Learned estimates of DFT results for materials that may not exist (not calculations)

Compound, Theory, Remark, n-type SBH [eV]
film of TiC(100) on InP(111)B, ML-r2SCAN+rVV10 with HSE06 band edges, this method failed a lab check, 0.72
"Pm-3m AuZn(100) on P21/c HfO2(10-1), fit 2", ML-r2SCAN+rVV10 with HSE06 band edges, this method failed a lab check, 1.70
film of Pd2Si(11-21) on SrS(100), ML-r2SCAN+rVV10 with HSE06 band edges, this method failed a lab check, 1.26
film of In(001) on InSe(0001) (P-6m2), ML-r2SCAN+rVV10 with HSE06 band edges, this method failed a lab check, -0.28
film of α-W(110) on Bi2Te3(0001), ML-r2SCAN+rVV10 with HSE06 band edges, this method failed a lab check, -0.64
film of ScAl3(111) on MgCl2(0001), ML-r2SCAN+rVV10 with HSE06 band edges, this method failed a lab check, 2.11
Cmcm Nb2B3(010) on Fd-3m Si(100), ML-r2SCAN+rVV10 with HSE06 band edges, this method failed a lab check, 0.58
film of RuB2(001) on InGaO3(11-20), ML-r2SCAN+rVV10 with HSE06 band edges, this method failed a lab check, 0.19